Rough figures, taken from calculations and perturbed at random

La2O3 (P-3m1), W migration by the interstitial mechanism, hexagonal, charge +6
functional: approximate r2SCAN
migration barrier (within the (0 0 1) plane): 2.26 eV

Y2O3 (Ia-3), W migration by the interstitial mechanism, bixbyite, charge +6
functional: approximate r2SCAN
remark: In r2SCAN a form with the displaced host atom further from the guest, or the host further rearranged, lies up to 0.9 eV below the lowest compact form
rate-limiting migration barrier (in all three dimensions): 2.31 eV

α-quartz SiO2, interstitial Ga atom carrying total charge +1
functional: approximate r2SCAN
diffusion barrier (along [0 0 1]): 0.09 eV

bulk hexagonal BN, +1 state of Cu on interstitial sites
functional: approximate r2SCAN
remark: The lowest form's or the saddle's largest moves, in the smaller cell and then in HSE06, add up to over 0.8 Å, so HSE06's value is less sure
energy barrier for diffusion (excluding formation) (within the (0 0 1) plane): 0.11 eV